{"compound": "P", "space_group": "Cmce", "system": "vacancy (VP), under the most favorable growth conditions for the defect", "method": "ML-r²SCAN+rVV10 with HSE06 band edges", "remark": "further charges may be stable", "formation energy (EF = Eg/2) [eV]": 1.6}
{"compound": "orthorhombic ScAlN2(100) [wurtzite (11-20)] with a cubic Li2S(110) overlayer", "method": "ML-r²SCAN+rVV10 with HSE06 band edges", "valence band step from ScAlN2 to Li2S [eV]": -0.6}